Output of a DFT surrogate for possibly hypothetical materials.

We ran ML-r²SCAN on Hf2NiPdGe2 (#115) and found that its Ranganathan–Ostoja-Starzewski anisotropy index is 0.126.